Task: estimate the ML-r2SCAN result for FHo3O12S4 (space group P63mc).
Answer: volume 14.5 A^3/atom

Task: estimate the ML-r2SCAN+rVV10 result for GaS4Sc4Se2 (space group R-3m).
Answer: universal anisotropic index 1.79

Q: What does ML-r2SCAN give for Ca2Pt2Ga (space group Immm)?
A: The absorptive part of the interband relative permittivity at 1 eV is 22.5.

Q: What does ML-r2SCAN give for HfLiS4Y (space group Imma)?
A: The effective mass of electrons along the crystallographic c axis is 0.69 mₑ.